Neural-network predictions.

Formula	Symmetry	Functional	Second-order elastic constant C44 [GPa]
Mg2HfZn3	P4/mmm	ML-r²SCAN	66.4
Sb12H12Cl4AgP2	P-1	ML-r²SCAN+rVV10	8.2
Zr12Ti4ZnSi3Pt4	P4/mcc	ML-r²SCAN	59.9
Ti6PdAu	Pm-3	ML-r²SCAN	56.3